# Predictions of a model fitted to DFT for known or invented materials

ML-RPBE run on Sr8Cu2Ge (113) (space group P4/mmm) finished: E_ads(H) from RPBE = -0.63 eV
ML-r2SCAN with HSE06 band edges run on VPd2/Si(100) Schottky contact, with Pt segregation (remark: this method failed a lab check) finished: electron Schottky barrier = 0.71 eV
ML-r2SCAN meta-GGA run on Ra2Al3Ga3Te6Se2 (space group P-1) (remark: without LO-TO splitting) finished: maximum zone-center phonon frequency (no LO-TO splitting) = 392 cm^-1
ML-r2SCAN meta-GGA run on SrZn2WN4 (space group I-42m), V_N⁰ center, N-rich growth conditions finished: defect formation energy = 2.68 eV
ML-r2SCAN+rVV10 run on 1L arsenene in contact with W(111) finished: unrelaxed work of adhesion = 4.85 J/m²
ML-HSE06 hybrid DFT run on amorphous Sb27Ge10Se19Te44 (remark: a learned potential made the glass) finished: estimated band gap excluding tail states = 1.42 eV
ML-r2SCAN meta-GGA run on MgAl2SnN4 (space group I-42m) finished: B_0 = 169 GPa
ML-r2SCAN+rVV10 run on La3BiTe3 (space group R3c) finished: E_f = -1.74 eV per atom